Machine-learning estimates for known or invented materials (not simulated directly):

| Compound | Space group | Theory | Remark | Highest zone-center phonon frequency [cm-1] |
|---|---|---|---|---|
| DyCr3(BO3)4 | No. 155 | ML-DFT-r2SCAN | without LO-TO splitting | 1329 |
| CsMgTeBr | No. 111 | ML-r2SCAN+rVV10 | without LO-TO splitting | 276 |
| Na2Se2O7 | No. 31 | ML-DFT-r2SCAN | without LO-TO splitting | 972 |
| SrLiYbCl5 | No. 221 | ML-DFT-r2SCAN | without LO-TO splitting | 335 |
| Mg2Cr2Se5 | No. 12 | ML-DFT-r2SCAN | without LO-TO splitting | 302 |
| Sr2Be3Te5O15 | R-3m | ML-r2SCANh | without LO-TO splitting | 1013 |
| Cs2Mg3Ge2S8 | P-1 | ML-r2SCAN+rVV10 | without LO-TO splitting | 445 |
| SrMo3O10 | No. 14 | ML-DFT-r2SCAN | without LO-TO splitting | 992 |